{"formula": "CuZn2", "sg": "Cmcm", "xc": "ML-r2SCAN", "estimated band gap [eV]": 0.00}